Estimates, from a fitted model

For each compound: ML-estimated polycrystalline bulk modulus [GPa]; ML-estimated melting point T_m [K]; ML-estimated θ_D [K]; ML-estimated formation enthalpy [eV/atom]
As6SeO12 is 34.6 733 270 -1.27
BaSmBO4 is 99 1822 350 -3.38
Mg<sub>1.44</sub>Cr<sub>1.56</sub>O<sub>4</sub> is 178 2331 640 -2.66
Nb0.8Ta0.2Ru is 241 2212 320 -0.27
TiO<sub>3</sub> is 85 1233 530 -2.49
Ti3Fe4Si5 is 184 1849 610 -0.66
MgP<sub>2</sub> is 51 1277 410 -0.53
YbF1.8032Cl0.1568 is 81 1544 310 -3.94
F<sub>2</sub> is 4.01 78.0 160 -0.22
MgTeH<sub>8</sub>N<sub>4</sub> is 18.9 568 310 -0.27
La<sub>2</sub>Be<sub>1.9</sub>Zn<sub>0.1</sub>O<sub>5</sub> is 152 1985 480 -3.43
Ba2FeSbO6 is 159 1943 450 -2.45
Ti<sub>0.94</sub>Pd<sub>0.06</sub>C<sub>0.98</sub> (Fm-3m, #225) is 242 3052 880 -0.95
Zr<sub>2</sub>Mo<sub>2</sub>N<sub>3</sub> is 252 2267 540 -1.21
C<sub>2</sub>TaN<sub>3</sub> is 80 1352 380 -0.23
Hf<sub>4</sub>ZrCN<sub>4</sub> is 257 3499 470 -1.82
Ga0.1H0.016O1.972Si0.9 is 70 1484 590 -3.04
Mo<sub>3</sub>Sb<sub>5.43</sub>Te<sub>1.57</sub> is 111 1497 280 -0.17
ZrSe (Fm-3m, #225) is 113 2163 300 -1.45
Cs4Nb21S25 is 65 1859 270 -1.20
Rb6TiZn3F16 is 37.5 932 280 -3.05
Fe0.9Mn0.1 is 142 1632 440 0.00
Ir<sub>0.34</sub>Os<sub>0.66</sub> is 383 2968 450 -0.02
CoS<sub>0.7</sub>ClO<sub>0.3</sub> (Pmmn, #59) is 27.5 854 240 -0.84
Hf2N (P63/mmc) is 189 2883 350 -1.38
CsHClF<sub>7</sub> is 10.2 302 150 -1.38
CdSn<sub>3</sub> is 45.7 481 160 -0.02
NSrZn is 74 1402 340 -0.60
ScC<sub>2</sub> is 125 2267 540 -0.29
YMgPO is 99 2168 490 -2.41
Bi<sub>4</sub>Ge<sub>7</sub>Pb (P-3m1, #164) is 48.9 562 160 0.03
Cr<sub>1.66</sub>Co<sub>0.34</sub>O<sub>3</sub> is 216 2215 620 -2.25